Estimated by a model fitted to DFT

When Fd-3m PrMg2(111) on Pm-3n Mo3Ge(111) is calculated with ML-r2SCAN+rVV10, the ideal work of separation is 3.17 J/m².